formula & symmetry & method & θ$_{D}$ [K] \\
\hline
Ba2PdAuGe2 & P-6m2 & ML-r2SCAN+rVV10 & 197 \\
Cu2NdSi2Ti2U4 & P2_1/m, monoclinic & ML-r²SCAN & 273 \\
Cr10Fe3Pd3 & Cc & ML-r²SCAN & 423 \\
orthorhombic C$_{7}$Ca$_{7}$N$_{3}$Nb$_{23}$ & Fddd, orthorhombic & ML-r²SCAN & 413 \\
Ba3CaMg4Be4P8 & P21/c & ML-r2SCAN+rVV10 & 429 \\
orthorhombic Al$_{2}$CuLa & Cmcm, orthorhombic & ML-r²SCAN & 356 \\
triclinic F$_{6}$NbV & P-1, triclinic & ML-r2SCAN+U & 291 \\
trigonal N$_{2}$SZr$_{2}$ & P-3m1, trigonal & ML-r²SCAN & 538 \\
trigonal Br$_{7}$Nb$_{3}$Ta & P3m1, trigonal & ML-r2SCAN+rVV10 & 201 \\
hexagonal Al$_{5}$Ni$_{2}$ & P6$_{3}$/mmc, hexagonal & ML-r²SCAN & 590 \\
triclinic Cs$_{4}$SSe$_{3}$Te$_{2}$ & P1, triclinic & ML-r2SCAN+rVV10 & 138 \\
YSnAl3 & Cmcm & ML-r²SCAN & 283 \\
HfMg16Sc6Ta & C2/m & ML-r²SCAN & 360 \\
hexagonal GdLaPd$_{2}$Si$_{3}$Sr & P-62m, hexagonal & ML-r²SCAN & 290 \\
Hf5Ga5CuAgSn6 & P1 & ML-r²SCAN & 288 \\
AgMn2Se3 & Immm & ML-r²SCAN & 254 \\
trigonal BiCo$_{2}$O$_{6}$ & P-31m, trigonal & ML-r2SCAN+rVV10 & 513 \\
hexagonal Au$_{2}$Sc & P6/mmm, hexagonal & ML-r²SCAN & 214 \\
orthorhombic CuNi$_{14}$Si & Amm2, orthorhombic & ML-r²SCAN & 476 \\
cubic Ge$_{2}$N$_{2}$NbTi$_{16}$ & Im-3m, cubic & ML-r²SCAN & 420 \\
Mg3SF3Br & P21/m & ML-r2SCAN+rVV10 & 393 \\
tetragonal Br$_{10}$CI$_{12}$Pu$_{4}$Ti$_{7}$ & P-42m, tetragonal & ML-r2SCAN+rVV10 & 148 \\
tetragonal Ba$_{8}$NRhSn$_{4}$ & I4/m, tetragonal & ML-r²SCAN & 168 \\
Sr2AgZn3 & Amm2 & ML-r²SCAN & 194 \\
orthorhombic BCsK$_{2}$Se$_{3}$ & Pmmn, orthorhombic & ML-r2SCAN+rVV10 & 166 \\
monoclinic F$_{5}$SrV & P2$_{1}$/c, monoclinic & ML-r2SCAN+U & 377 \\
tetragonal InMnSr$_{2}$ & P4/mmm, tetragonal & ML-r²SCAN & 213 \\
triclinic Mn$_{2}$O$_{14}$P$_{4}$Sr & P-1, triclinic & ML-r2SCAN+U & 487 \\
tetragonal Ca$_{2}$Co$_{2}$Ge$_{3}$Mn$_{4}$Rh$_{4}$Sn & P-4m2, tetragonal & ML-r²SCAN & 353 \\
trigonal Fe$_{13}$MnTa$_{7}$W$_{3}$ & P3m1, trigonal & ML-r²SCAN & 398 \\
tetragonal In$_{2}$IrO$_{4}$P$_{3}$Sr$_{4}$ & I4/mmm, tetragonal & ML-r2SCAN+rVV10 & 350 \\
monoclinic Al$_{14}$Fe$_{7}$Sn$_{3}$ & Pm, monoclinic & ML-r²SCAN & 467 \\